Estimates for ideal, clean interfaces

When the C49 HfGe$_2$(021)/hexagonal SrAs(10$\bar{1}$0) interface is calculated with ML-estimated r2SCAN+rVV10 (remark: this method failed a lab check: work of separation), the work of separation W$_{sep}$ is 1.22 J/m^2.

When the anti-ThCr2Si2-type Gd$_2$BiO$_2$(001)/tetragonal Mo$_3$B$_2$(100) interface is calculated with ML-estimated r2SCAN+rVV10, the work of separation W$_{sep}$ is 3.22 J/m^2.